Surrogate-model predictions

cubic CdSe (110) covered by hexagonal Nb3Se4 (10-10) by estimated r2SCAN+rVV10 (remark: this method failed a lab check: work of separation) => work of interfacial separation 0.78 J/m^2
cubic GeTe (100) covered by tetragonal Zr9S2 (001) by estimated r2SCAN+rVV10 (remark: this method failed a lab check: work of separation) => work of interfacial separation 2.77 J/m^2
hexagonal Zn (10-10) covered by CsCl-type TiRe (100) by estimated r2SCAN+rVV10 => work of interfacial separation 3.53 J/m^2
tetragonal BaHfN2 (001) covered by orthorhombic SrHfO3 (010) by estimated r2SCAN+rVV10 => work of interfacial separation 2.83 J/m^2
Ca (001) on C40-structured TaSi2 (10−11) by estimated r2SCAN+rVV10 (remark: this method has passed no lab check, and failed one on pairs that react) => work of separation (WoS) 2.05 J/m^2
face-centered cubic Pb (100) covered by cubic YSb (100) by estimated r2SCAN+rVV10 => work of interfacial separation 0.71 J/m^2
D0a Cu3Al (100) covered by cubic MgPd (100) by estimated r2SCAN+rVV10 => work of interfacial separation 3.18 J/m^2
cubic CaTe (100) covered by hexagonal BeO (11-20) by estimated r2SCAN+rVV10 => work of interfacial separation 0.39 J/m^2
cubic GeTe (100) covered by tetragonal Rb2HgO2 (110) by estimated r2SCAN+rVV10 => work of interfacial separation 0.45 J/m^2
InSe (0001) [P6_3/mmc] covered by hexagonal Ru (0001) by estimated r2SCAN+rVV10 (remark: this method failed a lab check: work of separation) => work of interfacial separation 1.21 J/m^2
Fm-3m HfB12(111) on Pm-3m CoAl(111) by estimated r2SCAN+rVV10 => work of interfacial separation 5.24 J/m^2
Pnma SrCaGe(100) on P-3m1 Sm2O2S(0001) by estimated r2SCAN+rVV10 => work of interfacial separation 0.71 J/m^2
P42/nmc HfO2(001) on P-31m CdAs2O6(10-10) by estimated r2SCAN+rVV10 => work of interfacial separation 1.47 J/m^2
tetragonal LaCuOSe (100) covered by cubic YZn (110) by estimated r2SCAN+rVV10 (remark: this method failed a lab check: work of separation) => work of interfacial separation 1.68 J/m^2
Pm-3m Ti3AlN(100) on Fm-3m Rh(100) by estimated r2SCAN+rVV10 => work of interfacial separation 5.14 J/m^2
tetragonal BaWO4 (101) covered by cubic CsAu (110) by estimated r2SCAN+rVV10 => work of interfacial separation 0.66 J/m^2
R-3c Ni3C(10-14) on I4/mmm Sr4As2O(001) by estimated r2SCAN+rVV10 (remark: this method failed a lab check: work of separation) => work of interfacial separation 1.8 J/m^2
P-4m2 AlInP2(001) [zincblende (100)] on Pm-3m BaSnO3(100) by estimated r2SCAN+rVV10 => work of interfacial separation 1.39 J/m^2
orthorhombic Ag2BaSnSe4 (001) covered by cubic TmAu (110) by estimated r2SCAN+rVV10 (remark: this method failed a lab check: work of separation) => work of interfacial separation 1.67 J/m^2
Cmcm YGe3(001) on P6/mmm YGa2(11-20) by estimated r2SCAN+rVV10 => work of interfacial separation 2.04 J/m^2
ReO3-type ScF3 (110) covered by rhombohedral NaInSe2 (11-20) by estimated r2SCAN+rVV10 => work of interfacial separation 0.88 J/m^2
tetragonal LaOF (001) covered by tetragonal Sr3Ti2O7 (001) by estimated r2SCAN+rVV10 => work of interfacial separation 1.37 J/m^2
orthorhombic Ca2SiO4 (100) covered by bct In (101) by estimated r2SCAN+rVV10 (remark: this method failed a lab check: work of separation) => work of interfacial separation 0.68 J/m^2
rhombohedral ZnSnF6 (01-12) covered by rhombohedral Sr3P2O8 (01-12) by estimated r2SCAN+rVV10 => work of interfacial separation 0.96 J/m^2